ML estimates for materials that may not exist (not first-principles results).

[ML-r²SCAN] Ba5InTe5 (P-6m2, hexagonal): reflectance R(λ_dip) = 19 %
[ML-r²SCAN] Ca11MoC24 (Pm, monoclinic): reflectance R(λ_dip) = 15 %
[ML-r²SCAN] Ru2GaGe (P4/mmm, tetragonal): reflectance R(λ_dip) = 30 %
[ML-r²SCAN] SrAgAlSn2 (I-4m2, tetragonal): reflectance R(λ_dip) = 50 %